Estimates, from a fitted model

Columns: ML-estimated bulk modulus K [GPa]; ML-estimated Debye temperature [K]
orthorhombic VSnP (Pnma, orthorhombic), 107 355
NiC2, 224 635
Ca2C, 51 379
B2TeSBr2, 12.9 152
Zr3Ti3SnGe3C2, 145 446
RbAsS3, 13.4 174
HfSnO4, 208 498
MnVI4, 19.1 135
VP0.85As0.15NO6, 23.3 319
Y2Tl3H9, 32.3 208
Co2.01SiO5.32F0.68H0.43, 116 511
W2N, 382 405
IrN2, 351 593
Sc2S, 88 434
CsAuSr2Cl8, 19.8 158
Ta2P4O15, 81 444
CdOsO3, 201 398
ErAg2Sb (Fm-3m), 77 201
hexagonal Ho5Ir3 (P6_3/mcm, hexagonal), 103 188
FeSi2BiO7, 85 435
Ho2AsH3O7, 106 416
Sm6Ta2SnPt6O28, 169 371
Y4AlGaS9, 72 332
Fe0.9Al0.1F3, 25.2 407